ML-r²SCAN with HSE06 band edges predicts that antisite Si on the Zn sublattice in O₃SiZn [No. 19] (remark: further charges may be stable) has a (+1/0) charge transition level above the VBM of 4.6 eV. ML-r²SCAN gives AlLiSe₂ [No. 122] a directionally averaged lattice thermal conductivity κ_l at 300 K for a monoisotopic composition (Peierls–Boltzmann equation, r2SCAN) of 13 W m-1 K-1. ML-r²SCAN+rVV10 with HSE06 band edges predicts that a ZrS(001) contact to InGaN₂(110) [wurtzite (10-10)] (remark: this method failed a lab check) has an electron barrier height of -0.4 eV. ML-r²SCAN gives the AuBiLa(022̄1) surface [No. 166] a γ_surf of 0.7 J m-2.